Calculated results with some random noise added

monoclinic ordered Hf0.5Zr0.5O2 (Pc, No. 7), Ta-on-Hf substitution paired with an O self-interstitial, an ordered alloy; approximate HSE06 (remark: the host may rearrange around Ta_Hf–O_i(+3); the host may rearrange around O_i(+2)); binding energy (positive if they attract) (Fermi level at the host's own trapped hole's level) -0.41 eV
polar orthorhombic hafnium(IV) oxide, migration of the Sn_Hf–V_Hf pair, charge state -4; approximate r2SCAN (remark: The r2SCAN search in the smaller supercell gave a path whose top lies 0.5 eV above this path's highest saddle in that same cell; The r2SCAN search in 96 sites also met a path whose top is at only about 2.2 eV); migration barrier (along [0 0 1]) 2.82 eV
diamond cubic elemental silicon (Fd-3m, No. 227), Zn at a substitutional site paired with a Li interstitial; approximate HSE06; transition level below conduction band (0/-1) 1.25 eV
alpha-quartz silicon(IV) oxide, C-on-Si substitution paired with an O self-interstitial; approximate HSE06; transition level below conduction band (+1/0) 6.09 eV